Q: What does an ML model of a dielectric-dependent hybrid + spin-orbit coupling give for the β-Ga2O3–β-Ga1.5In0.5O3 heterointerface grown on β-Al0.25Ga1.75O3(−201) (remark: this method failed a lab check)?
A: The hole barrier from the first layer into the second is -0.34 eV.

Task: estimate the ML model of a dielectric-dependent hybrid + spin-orbit coupling result for the β-Ga1.75In0.25O3–β-Al0.25In0.25Ga1.5O3 heterointerface grown on β-Al0.5In0.25Ga1.25O3(001) (remark: this method failed a lab check).
Answer: hole barrier from the first layer into the second -0.02 eV

Task: estimate the ML model of a dielectric-dependent hybrid + spin-orbit coupling result for the PbSnO3–CaZrO3 heterointerface grown on BaSnO3(001) (remark: this method failed a lab check).
Answer: hole barrier from the first layer into the second 0.84 eV

Task: estimate the ML model of a dielectric-dependent hybrid + spin-orbit coupling result for the β-Al1.25In0.25Ga0.5O3–β-Al1.5In0.25Ga0.25O3 heterointerface grown on β-Al0.75In0.25GaO3(010) (remark: this method failed a lab check).
Answer: hole barrier from the first layer into the second 0.05 eV